Fe8Si6Ni16Ge3 [C2/m] | ML-r2SCAN meta-GGA | modulus of the electron spin polarization P(E_F): 20.1 %
Zn3Au2Ba3 [Cmcm] | ML-r2SCAN meta-GGA | minimum unscreened plasma energy over polarizations: 2.07 eV